Machine-learning estimates for materials that may not exist

Crystal, Method, Remark, Hole injection barrier [eV]
Pm-3m NbO(100) on Pmmn CrSBr(001), ML-r²SCAN+rVV10 with HSE06 band edges, this method failed a lab check, 1.31
PtSi (100) contact on Lu2SiO5 (11-1), ML-r²SCAN+rVV10 with HSE06 band edges, this method failed a lab check, 4.01
SrPd5 (10-10) contact on Y3TaO7 (010), ML-r²SCAN+rVV10 with HSE06 band edges, this method failed a lab check, 3.07
TaN (10-10) [P-62m] contact on BaAgSb (0001), ML-r²SCAN+rVV10 with HSE06 band edges, this method failed a lab check, -0.13
LaSe (100) contact on Tm2O2S (0001), ML-r²SCAN+rVV10 with HSE06 band edges, this method failed a lab check; 4f levels left out, 3.63
NbSb2 (001) contact on BaMoO4 (101), ML-r²SCAN+rVV10 with HSE06 band edges, this method failed a lab check, 4.97
Al (110) contact on SrP (10-10), ML-r²SCAN+rVV10 with HSE06 band edges, this method failed a lab check, 0.82
TiGe2 (010) contact on ZnAs2 (010), ML-r²SCAN+rVV10 with HSE06 band edges, this method failed a lab check, 0.42
Pm-3m ThTe(100) on C2/c BiVO4(010), ML-r²SCAN+rVV10 with HSE06 band edges, this method failed a lab check, 2.90
"I4/mmm SrGa4(101) on Pmc21 AlGaN2(110) [wurtzite (10-10)], fit 3", ML-r²SCAN+rVV10 with HSE06 band edges, this method failed a lab check, 2.63
Pm-3m NdCd(110) on R-3c Al2O3(0001), ML-r²SCAN+rVV10 with HSE06 band edges, this method failed a lab check; 4f levels left out, 4.94
RuB2 (001) contact on GaAs (110), ML-r²SCAN+rVV10 with HSE06 band edges, this method failed a lab check, 0.40